Surrogate-model predictions

compound & symmetry & system & functional & result \\
\hline
monoclinic hafnium(IV) oxide & - & interstitial vanadium diffusion, neutral charge state & ML-estimated DFT (r2SCAN) & migration barrier 2.68 eV \\
alpha-Al2O3 & R-3c & C-on-Al substitution immediately neighbouring one Cu atom in an interstitial position & estimated HSE06 & energy released by the reaction C_Al(-3) + Cu_i(-1) → C_Al–Cu_i(-4) 4.17 eV \\